Machine-learning estimates, not calculations

Within ML-estimated r2SCAN+rVV10, a trigonal Sc2C(0001)/tetragonal Nb21S8(100) junction is found to have an ideal work of separation (W_sep) of 2.79 J/m2.
Within ML-estimated r2SCAN+rVV10, a cubic TiW(110) [bcc (110)]/orthorhombic Nb3B4(001) junction is found to have an ideal work of separation (W_sep) of 4.4 J/m2.
Within ML-estimated r2SCAN+rVV10, a monoclinic Sr2Ru3O10(10-1)/tetragonal Sr2TiO4(001) junction (remark: this method failed a lab check: work of separation) is found to have an ideal work of separation (W_sep) of 0.93 J/m2.
a rhombohedral ZnPtF6(12-32)/hexagonal CdSe(10-10) junction was studied in ML-estimated r2SCAN+rVV10, where its ideal work of separation (W_sep) equals 0.79 J/m2.